ML estimates for possibly hypothetical materials.

Formula  Symmetry  System  Functional  Remark  Defect formation energy E$_f$ (E$_F$ at midgap, most favorable chemical potentials) [eV]
Al$_4$As$_3$Sb  Pmm2, no. 25  $\mathrm{Co_{i}}$ defect  an ML model of the study of a defect (r2SCAN+rVV10, against HSE06's band edges)  further charges may be stable  2.20